These calculated values have been blurred a little, so none is exact

approximate HSE06 hybrid DFT run on 4H-SiC (space group P6₃mc, hexagonal), B–Ga defect pair (B(C)–Ga(Si)) finished: binding energy (positive if they attract) (between neutral defects) = 1.48 eV
approximate HSE06 hybrid DFT run on monoclinic HfO₂, Ba–Ta defect pair (Ba(Hf)–Ta(Hf)) (remark: the host may rearrange around Ba_Hf(0)) finished: binding energy (positive if they attract) (between neutral defects) = 3.02 eV
approximate HSE06 hybrid DFT run on diamond cubic Si (space group Fd-3m), Sb on Si's site next to a vacancy of Si finished: binding energy (positive if they attract) (Sb_Si(+1) + v_Si(0) → Sb_Si–v_Si(+1)) = 0.76 eV
approximate HSE06 hybrid DFT run on wurtzite GaN, Fe–vacancy defect pair (Fe(Ga)–Vac(Ga)) finished: binding energy (positive if they attract) (Fe_Ga(0) + v_Ga(-1) → Fe_Ga–v_Ga(-1)) = 0.11 eV
approximate HSE06 hybrid DFT run on beta-Ga₂O₃, Be–Li defect pair (Be(Ga)–Li(Ga)) (remark: the host may rearrange around Be_Ga–Li_Ga(+1)) finished: binding energy (positive if they attract) (Be_Ga(0) + Li_Ga(+1) → Be_Ga–Li_Ga(+1)) = 0.47 eV
approximate HSE06 hybrid DFT run on wurtzite AlN (space group P63mc), B on Al's site next to a vacancy of Al (remark: B_Al–v_Al can rearrange into a lower defect; v_Al can rearrange into a lower defect) finished: binding energy (positive if they attract) (B_Al(0) + v_Al(-2) → B_Al–v_Al(-2)) = 0.63 eV
approximate HSE06 hybrid DFT run on zinc-blende GaAs (space group F-43m), N on As's site next to Se on As's site (remark: the host may rearrange around N_As–Se_As(-1)) finished: binding energy (positive if they attract) (Fermi level at the conduction band's bottom) = 0 eV
approximate HSE06 hybrid DFT run on monoclinic ZrHfO₄ (space group Pc, monoclinic), Mg–N defect pair (Mg(Hf)–N(O)), long-range-ordered alloy (remark: the host may rearrange around Mg_Hf–N_O(0); the host may rearrange around Mg_Hf(0)) finished: binding energy (positive if they attract) (between neutral defects) = 3.09 eV